These notes report only estimates from a machine-learned model of what the named methods would give, not calculations or measurements. Some random noise has been added.

As for the nearest-neighbour configuration of a single Co interstitial and C at an interstitial site in germanium, the neutral binding energy (referenced to the two isolated neutral defects, positive if pairing is favoured) with ML-predicted HSE06 comes out at 1.5 eV.
The ML-predicted HSE06 number for the stepwise interstitial binding energy of one Mn atom in an interstitial position held at a monovacancy with three Te substituted in its first shell in Ge (Fd-3m) (remark: all defects neutral) is 2.00 eV.
Estimated neutral binding energy (referenced to the two isolated neutral defects, positive if pairing is favoured) for the 1NN complex of the Au_Al substitutional defect with the F_i defect in Al2O3 (R-3c) (ML-predicted HSE06): 1.6 eV.
The ML-predicted r2SCAN functional places the solute segregation energy (energy with the dopant at its preferred interface site less that with it in the semiconductor) for the Hf interstitial where amorphous Y2Zr2O7 meets Si3Ge(001) (remark: an idealized interface; a learned potential made the glass) at about -2.8 eV.
What does ML-predicted HSE06 give for the overall binding energy of a cluster of one B and two Be substituted next to a vacancy in silicon (remark: all defects neutral)? 3.5 eV.
For an extra Cu atom on the monolayer next to a single As atom replacing S in monolayer MoS2, the defect-pair binding energy (all species neutral, positive for attraction) at the ML-predicted HSE06 level of theory is 2.1 eV.
In the case of LaOBr(001) (matlockite structure) covered first with B impurities at 7.0e14 cm⁻² and then with Cd(0001) (remark: not checked against measurements), the work of separation (relaxed, with the impurity staying on whichever surface gives the lower energy) from ML-predicted r2SCAN is 0.1 J/m².
For the Cu_i defect next to Re at a site normally held by Ge in SiGe (F-43m), the ML-predicted HSE06 pair binding strength (energy by which the neutral pair lies below its separate neutral constituents) is 1.4 eV.
When BeO with substitutional Co on the Be site sitting right next to one Hf atom in place of a host Be atom is treated with ML-predicted HSE06, the pair dissociation energy (energy needed to split the neutral pair into isolated neutral defects) is 1.6 eV.
Q: What is the ML-predicted r2SCAN interface segregation energy for substitutional Be at the interface of Re on Si(111) (remark: an idealized interface)? A: about -2.2 eV.
ML-predicted r2SCAN puts the segregation energy (final minus initial energy as the dopant leaves the semiconductor interior for the best interface site) for interstitial Hf at the plane of contact between ZrGe2 and Ge(111) (remark: an idealized interface) at -2.9 eV.
The ML-predicted r2SCAN number for the solute segregation energy (energy with the dopant at its preferred interface site less that with it in the semiconductor) of the B-on-Si substitution at the Si(001) face beneath a layer of Ti2Pd3 (remark: an idealized interface) is about -0.92 eV.
Based on ML-predicted HSE06, the neutral binding energy (referenced to the two isolated neutral defects, positive if pairing is favoured) for an extra Pd atom on the monolayer adjacent to Zn occupying one W site in monolayer WSe2 is estimated at about 2.7 eV.
The ML-predicted HSE06 value of the pair binding energy for the O vacancy and B at a site normally held by Sc on neighbouring sites in bixbyite Sc2O3 (remark: all defects neutral) is 1.15 eV.
